Approximate values from a learned model for known or invented materials (not simulated directly):

At the ML-r²SCAN with HSE06 band edges level, F vacancy in LiAgZn2F6 (space group C2/c) (in the growth that favours it most) (remark: further charges may be stable) shows a formation energy with Fermi level in mid gap of 1.61 eV. According to ML-r²SCAN and r²SCAN+rVV10, POBr (space group Pnma, #62) has a static dielectric constant of 8.1. According to ML-r²SCAN+rVV10, α-Ta(100) grown on tetragonal BiOF(001) (remark: this method failed a lab check) has a work of separation of 1.53 J/m². At the ML-r²SCAN+rVV10 on a learned potential's paths level, nitrogen diffusion via vacancies in C₁₀H₁₁N₃O₅ (space group P1̄, #2) (ion charge: 2, path: the easiest) shows a migration barrier of 1.10 eV. At the ML-r²SCAN level, Zn₄Fe₄Ge₅SbAs₁₀ (space group P3̄m1, #164) shows a bulk modulus of 80 GPa. According to ML-r²SCAN, crystalline NiNbC2 on amorphous HfO2 with 2 O/nm² between them (remark: a learned potential made the glass; this method failed a lab check) has an effective work function of 4.13 eV. At the ML-r²SCAN+rVV10 level, Tl₉In₆I₅Cl₁₀ (space group C2/m, #12) shows an electron effective mass of 0.41 electron masses. According to ML-r²SCAN, NaLa₃ZnO₆ (space group R3̄c, #167) has a predicted band gap of 3.88 eV. At the ML-HSE06+SOC level, Mg₀.₇₅Cd₀.₂₅S/GaP₀.₆₂₅As₀.₃₇₅, pseudomorphic on In₀.₅Al₀.₅As₀.₃₇₅P₀.₆₂₅(001) (remark: this method failed a lab check) shows a hole barrier from the first layer into the second of -1.99 eV. According to ML-optB86b-vdW, Ru₁₁BrClO₄₇ (space group P1, #1) has a predicted band gap of 1.01 eV. At the ML-r²SCAN and r²SCAN+rVV10 level, SiAs2 (space group Pbam) shows an electronic permittivity of 10.3. At the ML-r²SCAN level, Zn₃P₂(111) (space group Ia3̄, #206) shows an ionization energy of 4.60 eV. At the ML-r²SCAN level, MgV₄Os₅ (space group P4/mmm, #123) shows a plasma frequency of 3.88 eV. According to ML-r²SCAN, Sc₂ZrGeN(112) (space group Cmcm, #63) has a work function of 3.46 eV. According to ML-r²SCAN+rVV10, Pm-3n Nb3Au(110) on Fm-3m HfO2(110) (remark: this method failed a lab check) has a work of separation of 2.69 J/m². According to ML-r²SCAN, Ba₂ZnO₃ (space group P3̄m1, #164) has a static dielectric constant of 20.6.